A fitted model's guesses

[ML-r2SCAN + SOC] H18C22Br5Cl5O12 (P1): r2SCAN gap with SOC = 2.8 eV
[ML-r2SCAN + SOC] CdCa2O2Cl2 (P-1): r2SCAN gap with SOC = 3.9 eV
[ML-r2SCAN + SOC] BiMgO5V (Pna21): r2SCAN gap with SOC = 3.3 eV
[ML-r2SCAN + SOC] C12H12Br2CdN2O2 (P-1): r2SCAN gap with SOC = 2.6 eV
[ML-r2SCAN + SOC] F2IK3 (Immm): r2SCAN gap with SOC = 4.4 eV
[ML-r2SCAN + SOC] Mn2Te5Y2 (C2/m): r2SCAN gap with SOC = 0.8 eV
[ML-r2SCAN + SOC] AuO4V (Cc): r2SCAN gap with SOC = 1.7 eV
[ML-r2SCAN + SOC] GdO6SbSn (P-31c): r2SCAN gap with SOC = 3.8 eV
[ML-r2SCAN + SOC] CaF8Hg2Pb (I-4m2): r2SCAN gap with SOC = 2.7 eV
[ML-r2SCAN + SOC] GeLiPaSe4 (Imma): r2SCAN gap with SOC = 0.8 eV
[ML-r2SCAN + SOC] As3KSi8 (C2/m): r2SCAN gap with SOC = 0.9 eV
[ML-r2SCAN + SOC] Hf4O15Rb12Se2Sr4 (Pca21): r2SCAN gap with SOC = 0.7 eV
[ML-r2SCAN + SOC] Br2Zn (I41/amd): r2SCAN gap with SOC = 3.7 eV
[ML-r2SCAN + SOC] C3H16N6O2Se3 (C2/c): r2SCAN gap with SOC = 2.9 eV
[ML-r2SCAN + SOC] Bi4I2O5 (P21): r2SCAN gap with SOC = 2.2 eV
[ML-r2SCAN + SOC] BaS6Sc2Zr (C2/m): r2SCAN gap with SOC = 1.7 eV
[ML-r2SCAN + SOC] AlK3Se3 (P21/c): r2SCAN gap with SOC = 3.1 eV
[ML-r2SCAN + SOC] Ca2F2HgO2 (C2/m): r2SCAN gap with SOC = 3.0 eV
[ML-r2SCAN + SOC] AlF6FrMg (Imma): r2SCAN gap with SOC = 7.7 eV
[ML-r2SCAN + SOC] AlLiSiTe4 (Pm): r2SCAN gap with SOC = 1.0 eV
[ML-r2SCAN + SOC] C13H8Br2ISrO (P-1): r2SCAN gap with SOC = 1.3 eV
[ML-r2SCAN + SOC] RbFr2Br3 (P-3m1): r2SCAN gap with SOC = 4.5 eV
[ML-r2SCAN + SOC] ordered Ba0.75Sr0.25O (Amm2): r2SCAN gap with SOC = 2.5 eV
[ML-r2SCAN + SOC] Br2Cl5Fr12I5 (C2/m): r2SCAN gap with SOC = 3.7 eV